Approximate values from a learned model for possibly hypothetical materials:

## rhombohedral strontium zinc technetium oxide (Sr3ZnTcO6) (R-3c, No. 167)
ML-HSE06 results
predicted band gap Eg: 3.51 eV

## monoclinic Hf4Te5S (C2/m, No. 12)
ML-HSE06 results
predicted band gap Eg: 0.00 eV

## tetragonal magnesium manganese osmium oxide (Mg2MnOsO6) (I4/m, No. 87)
ML-HSE06 results
predicted band gap Eg: 0.66 eV

## cubic calcium tin oxide (Ca6SnO8) (Fm-3m, No. 225)
ML-HSE06 results
predicted band gap Eg: 4.83 eV

## hexagonal cesium niobium oxide (Cs5NbO5) (P-62m, No. 189)
ML-HSE06 results
predicted band gap Eg: 3.21 eV

## BaC6Se2H18Cl4 (P21/c)
ML-HSE06 results
predicted band gap Eg: 4.86 eV

## K2PaBi2S6 (C2/m)
ML-HSE06 results
predicted band gap Eg: 2.07 eV

## monoclinic ScIn2Sb3At2Se8 (P2, No. 3)
ML-HSE06 results
predicted band gap Eg: 1.28 eV

## triclinic magnesium beryllium gallium telluride (Mg2BeGa6Te12) (P-1, No. 2)
ML-HSEsol results
predicted band gap Eg: 1.51 eV

## cubic BaCaRh4 intermetallic (F-43m, No. 216)
ML-HSE06 results
predicted band gap Eg: 0.00 eV

## monoclinic BaSi(AsO4)2 (C2/m, No. 12)
ML-HSE06 results
predicted band gap Eg: 5.60 eV

## tetragonal Cs2TiS2Cl2 (I4/mmm, No. 139)
ML-HSE06 results
predicted band gap Eg: 1.17 eV

## cubic vanadium fluoride (VF) (F-43m, No. 216)
ML-GW (G0W0@r²SCAN) results
predicted band gap Eg: 1.34 eV

## triclinic LiTbMgP2S8 (P-1, No. 2)
ML-HSE06+D3 results
remark: 4f levels left out
predicted band gap Eg: 3.32 eV

## tetragonal magnesium manganese telluride (MgMnTe2) (P-4m2, No. 115)
ML-G0W0 with spin-orbit coupling results
predicted band gap Eg: 3.40 eV

## orthorhombic titanium manganese tantalum nitride (Ti3MnTa3N8) (Pban, No. 50)
ML-HSE06 results
predicted band gap Eg: 0.00 eV

## monoclinic magnesium cadmium beryllium telluride (Mg3CdBeTe5) (P21, No. 4)
ML-DD-r²SCANH with spin-orbit coupling results
predicted band gap Eg: 3.42 eV

## tetragonal HgGa2SiSb4 (I-4, No. 82)
ML-HSE06 results
predicted band gap Eg: 0.48 eV

## monoclinic CaY2SeS11 (P21, No. 4)
ML-DD-RSH-CAM results
predicted band gap Eg: 2.66 eV

## trigonal barium zinc plutonium oxide (Ba3ZnPu2O9) (P-3m1, No. 164)
ML-HSE06 results
predicted band gap Eg: 2.91 eV

## tetragonal Ba5Pr4SbTe3I5 (I-4m2, No. 119)
ML-HSE06 results
remark: 4f levels left out
predicted band gap Eg: 0.00 eV

## triclinic SrGa3NOF12 (P-1, No. 2)
ML-HSE06 results
predicted band gap Eg: 4.68 eV

## KBiTiReO6 (R3)
ML-HSE06 results
predicted band gap Eg: 1.63 eV

## orthorhombic YAg(PtO3)2 (Pmc21, No. 26)
ML-HSE06 results
predicted band gap Eg: 2.22 eV